Surrogate-model predictions

Compound  Symmetry  System  Method  Result
SiC  P63mc  migration of interstitial Ru, 4H, charge +1  ML-predicted r2SCAN  energy barrier for diffusion (excluding formation) 2.17 eV
ZrO2  P21/c  interstitially diffusing Ti [0], monoclinic  ML-estimated HSE06  migration barrier 2.58 eV